Machine-learning estimates, not calculations

| Formula | Theory | Remark | Work of separation [J/m²] |
|---|---|---|---|
| R-3m sodium lutetium sulfide (0001) deposited on R-3m KErS2 (0001) | ML-estimated r²SCAN+rVV10 | - | 1.34 |
| Ni(111) on Sc2Si2O7(110) (thortveitite structure) | ML-estimated r²SCAN+rVV10 | this method failed a lab check: a work of adhesion's change between two substrates | 1.06 |
| R-3m barium hexafluorosilicate (11-20) deposited on P4/nmm lead chlorofluoride (001) | ML-estimated r²SCAN+rVV10 | - | 0.23 |
| P-6m2 niobium nitride (10-10) deposited on P4mm barium titanate (100) | ML-estimated r²SCAN+rVV10 | this method failed a lab check: work of separation | 1.83 |
| P4/mbm Nb3Si2 (110) deposited on C2/c yttrium oxyorthogermanate (20-1) | ML-estimated r²SCAN+rVV10 | this method failed a lab check: work of separation | 2.3 |
| Pm-3m TiRu (100) deposited on Pbcn ditungsten carbide (101) | ML-estimated r²SCAN+rVV10 | - | 5.63 |
| Fd-3m LaNi2 (100) deposited on I4/mmm Ca4As2O (001) | ML-estimated r²SCAN+rVV10 | this method failed a lab check: work of separation | 1.42 |
| Cmcm hafnium disilicide (021) deposited on Pnma chrome carbide (001) | ML-estimated r²SCAN+rVV10 | - | 3.82 |
| Pm-3m FeNi3(110) on P21/m TaS3(10-1) | ML-estimated r²SCAN+rVV10 | - | 2.33 |
| AgMg(110) on Ta-ended Ta2B(001) (CuAl2 structure) | ML-estimated r²SCAN+rVV10 | this method has passed no lab check, and failed one on pairs that react | 2.81 |
| Cmcm FeAl6 (100) deposited on P42/mnm germanium dioxide (110) | ML-estimated r²SCAN+rVV10 | this method failed a lab check: work of separation | 1.7 |
| scandium (0001) coating on Mo-terminated dimolybdenum boride (001) | ML-estimated r²SCAN+rVV10 | this method has passed no lab check, and failed one on pairs that react | 4.15 |